Every entry in this file is a machine-learned estimate of what the listed functional would return, not a calculated or measured result. Some random noise has been added.

The ML-HSE06 prediction for the interstitial trapping energy (energy before capture minus energy after, neutral charge states throughout) of a monovacancy with three As substituted in its first shell in silicon with one Na atom in an interstitial position attached is 2.6 eV.
For reference, the ML-HSE06 binding energy for the first-neighbour pair formed by one As atom in place of a host Ti atom and Ba at a site normally held by Ti in rutile TiO2 (remark: all defects neutral) is 3.01 eV.
Going by ML-r2SCAN+rVV10, the work of separation for the Sn(100)-on-rock salt-type HfC(001) interface carrying an amount of N equivalent to 1/3 ML (remark: this method has passed no lab check, and failed one on pairs that react) should be 1.11 J/m².
In this work, the work of separation for Pt3Sn(111) bonded to PbO(001) (litharge structure) with 2/3 ML of H in between (remark: not checked against measurements) at the ML-r2SCAN level is 0.1 J/m2.
ML-r2SCAN+rVV10 relaxed interfacial work of separation for an overlayer of Rh(111) on OsO2(101) (rutile structure) with Cl at a dose of 8.2e14 cm^-2 at the buried interface (remark: this method has passed no lab check, and failed one on pairs that react): 1.2 J/m².
